Rough figures, taken from calculations and perturbed at random

[approximate DFT-HSE06] α-quartz SiO2, nearest-neighbor V_Si–S_O pair: pairing energy (neutral pair from neutral constituents, energy cost of separating the pair) = 6.76 eV